# Neural-network predictions for real and hypothetical materials (not simulated directly)

Compound & Space group & Method & Result \\
\hline
Na$_2$O$_7$Sb$_4$ & No. 15 & ML-HSE06 & electronic part of the relative permittivity (ε$_{el}$) 3.70 \\
AsNb$_7$O$_{32}$V$_8$ & No. 1 & ML-HSE06 & electronic part of the relative permittivity (ε$_{el}$) 5.99 \\
Na3LiFe4O12 & R3 & ML-r2SCAN & electronic part of the relative permittivity (ε$_{el}$) 7.20 \\
thallium(III) iodate (Tl(IO$_3$)$_3$) & No. 148 & ML-r²SCAN and r²SCAN+rVV10 & electronic part of the relative permittivity (ε$_{el}$) 4.35 \\
Li$_4$Mn$_3$O$_7$S & No. 41 & ML-r²SCAN+U and HSE06 & electronic part of the relative permittivity (ε$_{el}$) 3.67 \\
KLi$_3$O$_4$Pb & No. 2 & ML-r2SCAN & electronic part of the relative permittivity at the r²SCAN level 3.50 \\
Ge$_3$Na$_2$S$_{10}$Si & No. 2 & ML-r2SCAN & electronic part of the relative permittivity at the r²SCAN level 4.57 \\
Ca$_3$Hg$_2$O$_{15}$Ti$_5$ & No. 137 & ML-r2SCAN & electronic part of the relative permittivity (ε$_{el}$) 5.87 \\
ZnPtTeO6 & P-31c & ML-r2SCAN & electronic part of the relative permittivity (ε$_{el}$) 5.20 \\
Ge$_2$MnNa$_2$O$_9$ & No. 15 & ML-r2SCAN & electronic part of the relative permittivity at the r²SCAN level 3.68 \\
CoF$_6$Fr$_3$ & No. 2 & ML-HSE06 & electronic part of the relative permittivity (ε$_{el}$) 2.44 \\
O$_6$VY$_3$ & No. 206 & ML-HSE06 & electronic part of the relative permittivity (ε$_{el}$) 3.83 \\
rubidium chlorate (RbClO$_3$) & No. 160 & ML-r²SCANh & electronic part of the relative permittivity (ε$_{el}$) 2.31 \\
BaHfSbScSe$_6$ & No. 7 & ML-HSEsol & electronic part of the relative permittivity (ε$_{el}$) 8.6 \\
LaO$_4$V & No. 82 & ML-HSE06 & electronic part of the relative permittivity (ε$_{el}$) 3.82 \\
PbSnS3 & P21/m & ML-r²SCANh & electronic part of the relative permittivity (ε$_{el}$) 8.3 \\